Compound	Space group	Functional	Resistivity times mean free path along worst axis [×10⁻¹⁶ Ω m²]
NbAg2O4	Fddd	ML-DFT (r2SCAN)	211
Sn2Ni2Ce	P4/nmm	ML-DFT (r2SCAN)	23.9
Sn5AgMg6	Cmmm	ML-DFT (r2SCAN)	13.9
La7Al3N2	Cmmm	ML-DFT (r2SCAN)	32.0
Zr3Ti2Si3	Amm2	ML-DFT (r2SCAN)	28.8
Zr4Ge3Pd5	P-4m2	ML-DFT (r2SCAN)	62
La2RhAg	Amm2	ML-DFT (r2SCAN)	19.9
GaAu2RhSc4	R-3m	ML-DFT (r2SCAN)	14.6